Learned estimates of DFT results for possibly hypothetical materials.

Calculations on Ca2Ta2O7 (space group Fd-3m) with ML-r2SCAN meta-GGA yield a shear modulus of 110 GPa.
Calculations on a Ba$_{0.5}$Ca$_{0.5}$Sn$_{0.5}$Ti$_{0.5}$O$_{3}$/LaInO$_{3}$ heterostructure on La$_{0.5}$Y$_{0.5}$ScO$_{3}$(001) with an ML model of a dielectric-dependent hybrid + spin-orbit coupling (remark: this method failed a lab check) yield an electron barrier from the first layer into the second of 0.50 eV.
With ML-r²SCAN+rVV10, we obtain for a Bi(0001) contact to monolayer HfSe$_{2}$ a unrelaxed work of separation of 0.29 J/m².
Calculations on the (01-18) Ba$_{4}$Hf$_{2}$Nb$_{4}$O$_{13}$ surface (space group R-3m) with ML-r2SCAN meta-GGA yield a work function of 2.33 eV.